Estimates, from a fitted model

Columns: ML-estimated formation energy [eV per atom]; ML-estimated volume per atom [Å³]
AmS2 | -1.87, 20.9
Th4N3 (I-43d) | -1.62, 19.01
U2K2S7 | -1.54, 26.1
orthorhombic TiU2H4O10 (#70) | -2.47, 12.50
PaBr2 | -1.58, 29.7
Fe2U3P11 | -0.78, 16.19
Pb2UO6 | -2.14, 15.02
Tb3UAsSe9S | -1.44, 24.1
PuGa (Cmcm) | -0.59, 22.7
U3Al7 | -0.31, 20.0
MnNp2 | -0.08, 18.50
PuCa2O4 | -3.44, 14.33
ThTe2 | -1.40, 30.8
U2Ca9Ge2S20Mo3 | -1.69, 21.7
U3Ge | -0.25, 21.1
RhPu | -0.70, 19.75
NpK4O5 | -2.39, 17.87
Y2.97Th0.03Pb5O12 | -2.20, 14.86
W2U2Rb2O13 | -2.71, 17.21
PuCd | -0.30, 25.2
AcI3 | -1.88, 40.7
BaUV2O8 (Pnma) | -2.97, 14.46
PuCaO3 | -3.47, 14.34
Pt2Th | -1.21, 20.3
AlTh3 | -0.25, 29.3
Th2Pt3 | -1.23, 21.9
orthorhombic NpGdO4 (#60) | -3.67, 13.51
Au3ULi3K2F20 | -2.38, 14.35
PaSi | -0.59, 21.3
AmCl2.55P0.45 | -2.17, 24.9
Zr0.3Th0.7Cl3.23 | -2.31, 28.2
ThCO4 | -2.91, 12.92